Estimated by a model fitted to DFT

crystal & method & remark & result \\
\hline
Pm$\bar{3}$m RuAl(100)/Pnma SrSnO$_{3}$(010) interface & ML-estimated r²SCAN+rVV10 & this method failed a lab check: work of separation & ideal work of separation (W$_{sep}$) 3.09 J/m^2 \\
Pb(001) on Al2O3(01−12) (corundum structure) & ML-estimated r²SCAN+rVV10 & this method failed a lab check: a work of adhesion's change between two substrates & separation work 0.45 J/m^2 \\
Pm$\bar{3}$m CsPbBr$_{3}$(110)/Cmc2$_{1}$ Sr$_{2}$Nb$_{2}$O$_{7}$(010) interface & ML-estimated r²SCAN+rVV10 & - & ideal work of separation (W$_{sep}$) 0.42 J/m^2 \\
Ia$\bar{3}$ La$_{2}$O$_{3}$(110)/F$\bar{4}$3m TiCoSb(110) interface & ML-estimated r²SCAN+rVV10 & - & ideal work of separation (W$_{sep}$) 1.67 J/m^2 \\
I4/mmm VNi$_{3}$(112)/R$\bar{3}$c InF$_{3}$(0001) interface & ML-estimated r²SCAN+rVV10 & this method failed a lab check: work of separation & ideal work of separation (W$_{sep}$) 1.36 J/m^2 \\
P6$_{3}$/mmc Co(0001)/P4/mmm TiAl(110) interface & ML-estimated r²SCAN+rVV10 & - & ideal work of separation (W$_{sep}$) 4.08 J/m^2 \\
TiAl(101) on IrSi(011) (MnP structure) & ML-estimated r²SCAN+rVV10 & this method has passed no lab check, and failed one on pairs that react & separation work 3.44 J/m^2 \\
P6/mmm NbAu$_{2}$(10$\bar{1}$0)/Pm$\bar{3}$m YbIn(111) interface & ML-estimated r²SCAN+rVV10 & - & ideal work of separation (W$_{sep}$) 3.17 J/m^2 \\
Pnma ZrGe(010) on C2/m Nb2Se(001) & ML-estimated r²SCAN+rVV10 & - & ideal work of separation (W$_{sep}$) 1.74 J/m^2 \\
P$\bar{6}$c2 BaTiSi$_{3}$O$_{9}$(0001)/P$\bar{3}$m1 SnS$_{2}$(0001) interface & ML-estimated r²SCAN+rVV10 & - & ideal work of separation (W$_{sep}$) 0.31 J/m^2 \\
P63mc ZnO(0001)B on P-3m1 MgAl2C2(0001) & ML-estimated r²SCAN+rVV10 & - & ideal work of separation (W$_{sep}$) 2.72 J/m^2 \\
P$\bar{3}$m1 TiTe$_{2}$(0001)/Pm$\bar{3}$m PdCu$_{3}$(111) interface & ML-estimated r²SCAN+rVV10 & - & ideal work of separation (W$_{sep}$) 1.32 J/m^2 \\
Ta(110) coating on Mo-terminated A15-type Mo$_{3}$Si(110) & ML-estimated r²SCAN+rVV10 & this method has passed no lab check, and failed one on pairs that react & separation work 4.87 J/m^2 \\
P6$_{3}$/mmc Hf$_{2}$S(10$\bar{1}$0)/P$\bar{3}$m1 AgScSe$_{2}$(10$\bar{1}$0) interface & ML-estimated r²SCAN+rVV10 & this method failed a lab check: work of separation & ideal work of separation (W$_{sep}$) 1.76 J/m^2 \\
Pnma IrSi(011) on P4/nmm LaOF(001) & ML-estimated r²SCAN+rVV10 & this method failed a lab check: work of separation & ideal work of separation (W$_{sep}$) 0.99 J/m^2 \\
P4/mmm FePt(101) on Pnma BaCO3(001) & ML-estimated r²SCAN+rVV10 & this method failed a lab check: work of separation & ideal work of separation (W$_{sep}$) 0.37 J/m^2 \\
P$\bar{6}$m2 MoP(10$\bar{1}$0)/P2$_{1}$/c Ag$_{2}$SiS$_{3}$(001) interface & ML-estimated r²SCAN+rVV10 & this method failed a lab check: work of separation & ideal work of separation (W$_{sep}$) 0.71 J/m^2 \\
F$\bar{4}$3m AlP(111)A/Fm$\bar{3}$m ThO$_{2}$(111) interface & ML-estimated r²SCAN+rVV10 & - & ideal work of separation (W$_{sep}$) 1.78 J/m^2 \\
Pnma HfSi(210)/Pnma Cd$_{2}$GeAs$_{4}$(001) interface & ML-estimated r²SCAN+rVV10 & this method failed a lab check: work of separation & ideal work of separation (W$_{sep}$) 1.29 J/m^2 \\
R$\bar{3}$m RbNdSe$_{2}$(0001)/P2/c YTaO$_{4}$(010) interface & ML-estimated r²SCAN+rVV10 & - & ideal work of separation (W$_{sep}$) 0.28 J/m^2 \\
R$\bar{3}$c Cr$_{2}$O$_{3}$(0001)/Fm$\bar{3}$m Na$_{2}$Te(111) interface & ML-estimated r²SCAN+rVV10 & - & ideal work of separation (W$_{sep}$) 1.54 J/m^2 \\
Pm-3m TiTc(111) on Pm-3n Nb3Pt(100) & ML-estimated r²SCAN+rVV10 & - & ideal work of separation (W$_{sep}$) 5.22 J/m^2 \\
P63/mmc Ru(10-11) on P63/mmc LiO(0001) & ML-estimated r²SCAN+rVV10 & this method failed a lab check: work of separation & ideal work of separation (W$_{sep}$) 0.97 J/m^2 \\
P63/mcm Y5Ge3(10-10) on P6/mmm AlB2(0001) & ML-estimated r²SCAN+rVV10 & - & ideal work of separation (W$_{sep}$) 3.39 J/m^2 \\